These calculated values have been blurred a little, so none is exact

diamond cubic Si (Fd-3m), Au_Si-Te_Si complex
functional: approximate HSE06
0/-1 level below the conduction band minimum: 0.1 eV